Estimates, from a fitted model

Columns: ML-estimated band gap energy [electron-volts]; ML-estimated Debye temperature θ_D [K]; ML-estimated thermal conductivity [W/(m K)]; ML-estimated shear modulus [GPa]
C0.6Si0.4 = 2.88, 1175, 320, 206
Ca3N3O12Rb2Ta5 = 2.67, 424, 2.6, 88
Ba2P1.6Bi0.4Se5 = 1.90, 175, 0.57, 14.5
CsLi0.4W1.6O6 = 3.63, 252, 1.4, 27.7
EuInO3 = 3.16, 405, 6.7, 66
Cd2Fe2LiN3 = 0.94, 368, 9, 49.3
BAs0.1N0.9 = 4.33, 1076, 60, 145
Ca2N3Ta [P63mc] = 2.74, 392, 5.0, 51